# Output of a DFT surrogate

| formula | method | remark | effective gate work function φm,eff [eV] |
|---|---|---|---|
| AuCo3 on a-ZrO2, with 2 interfacial O atoms per nm² | ML-r2SCAN | a learned potential made the glass; this method failed a lab check | 4.8 |
| NbTc on a-HfO2 | ML-r2SCAN | a learned potential made the glass; this method failed a lab check | 3.9 |
| Sn3Ta on a-Al2O3 | ML-r2SCAN | a learned potential made the glass; this method failed a lab check | 4.4 |
| crystalline Zr3Ta on a-ZrO2 | ML-r2SCAN | a learned potential made the glass; this method failed a lab check | 3.6 |
| AuBi on amorphous HfSiO4 | ML-r2SCAN | a learned potential made the glass; this method failed a lab check | 4.4 |
| Sn3Hf on amorphous SiO2 | ML-r2SCAN | a learned potential made the glass; this method failed a lab check | 4.3 |
| Al3Mg on amorphous HfSiO4 | ML-r2SCAN | a learned potential made the glass; this method failed a lab check | 3.7 |
| BeSr on a-ZrO2 | ML-r2SCAN | a learned potential made the glass; this method failed a lab check | 3.5 |
| InNb on a-ZrO2 | ML-r2SCAN | a learned potential made the glass; this method failed a lab check | 4.0 |
| GaLa on a-SiO2 | ML-r2SCAN | a learned potential made the glass; this method failed a lab check | 3.1 |
| BeMn on a-SiO2 | ML-r2SCAN | a learned potential made the glass; this method failed a lab check | 4.0 |
| V3Pt on a-HfSiO4 | ML-r2SCAN | a learned potential made the glass; this method failed a lab check | 4.3 |
| BaGa on a-ZrO2 | ML-r2SCAN | a learned potential made the glass; this method failed a lab check | 3.5 |
| Tl3Re on a-HfSiO4 | ML-r2SCAN | a learned potential made the glass; this method failed a lab check | 4.0 |
| Ir3Ag on a-Al2O3, with 7 interfacial O atoms per nm² | ML-r2SCAN | a learned potential made the glass; this method failed a lab check | 6.0 |
| V3Ca on amorphous HfO2 | ML-r2SCAN | a learned potential made the glass; this method failed a lab check | 3.3 |